{"formula": "GaN(0001) covered by VP4", "xc": "ML-r2SCAN with HSE06 band edges", "remark": "this method failed a lab check", "φ_Bn [eV]": 0.63}